Estimates from a network trained on simulations (not simulated directly):

A neutral vacant Cu site in V3Si2Cu8 (space group P21/c, no. 14) (Cu-rich) was studied in ML-r2SCAN, where its energy of formation equals 0.93 eV. Within ML-DD-r2SCANH with spin-orbit coupling, Ta2Fe3GaAs (space group R3m) is found to have a predicted band gap of 0.90 eV. Within ML-r2SCAN, MgNiSnPPd (space group P4/nmm, no. 129) is found to have a predicted band gap of 0.00 eV. Within ML-r2SCAN, a-Al0.77La0.23O1.091N0.273 (remark: a learned potential made the glass) is found to have a low-frequency dielectric constant of 13.3. The (321) surface of Ta5AlSb2 (space group I4/mcm) was studied in ML-r2SCAN+rVV10, where its E_surf equals 2.14 J m-2. A Cd self-interstitial in CsCdP (space group Cmcm, no. 63) was studied in ML-r2SCAN with HSE06 band edges (remark: further charges may be stable), where its (1+/0) charge transition level above the VBM equals 0.92 eV. amorphous Ge29Si37S34 was studied in ML-r2SCAN with HSE06's shift (remark: a learned potential made the glass; this method failed a lab check), where its predicted Tauc gap equals 1.18 eV. Within ML-r2SCAN+rVV10, Ta8SeS (space group I-42m, no. 121) is found to have a shear modulus G of 63 GPa. CdSb2O6 (space group Pbam) was studied in ML-HSE06, where its total (electronic + ionic) dielectric constant equals 11.4. Within ML-r2SCAN, amorphous SiO2/HfO2 with a mixed-oxide dipole layer (50% V, 50% Yb) (remark: a learned potential made the glass; this method failed a lab check; the HfO2 is largely crystalline) is found to have a threshold voltage shift ΔVth of -0.117 V. Fm-3m CrN(100) on R-3m RbLuO2(0001), fit 2 was studied in ML-r2SCAN+rVV10 (remark: this method failed a lab check), where its work of separation equals 0.36 J m-2. Within ML-r2SCAN+rVV10, HgH(OH) (space group P3m1, no. 156) is found to have a bulk modulus K of 23.4 GPa.